Surrogate-model predictions

Pd(111) on TiSi(001) (FeB structure) by ML-estimated r2SCAN+rVV10 (remark: this method has passed no lab check, and failed one on pairs that react) → interfacial work of separation 4.19 J/m²
ZnAl2Se4(100) grown on rhombohedral LaAlO3(01-12) by ML-estimated r2SCAN+rVV10 → interfacial work of separation 0.36 J/m²
Li3TaO4(001) grown on InP(110) by ML-estimated r2SCAN+rVV10 → interfacial work of separation 0.61 J/m²
Fe2B(001) grown on NiSi(001) by ML-estimated r2SCAN+rVV10 → interfacial work of separation 3.94 J/m²
cubic CdSe(111)A grown on ZnGeO3(0001) by ML-estimated r2SCAN+rVV10 → interfacial work of separation 0.61 J/m²
LaRh(010) grown on YB6(110) by ML-estimated r2SCAN+rVV10 → interfacial work of separation 3.06 J/m²
Ag2ZnSnS4(001) grown on cubic ZnS(100) by ML-estimated r2SCAN+rVV10 → interfacial work of separation 1.18 J/m²
Cmc21 BaZnF4(110) on Fm-3m NiO(100) by ML-estimated r2SCAN+rVV10 → interfacial work of separation 1.02 J/m²